Surrogate-model predictions

Compound & System & Functional & Binding energy (positive if they attract) (Fermi level at the valence band's top) [eV] \\
\hline
4H-SiC & nearest-neighbor pair of O at a C site and substitutional Br on the C sublattice & ML-predicted HSE06 & -2.14 \\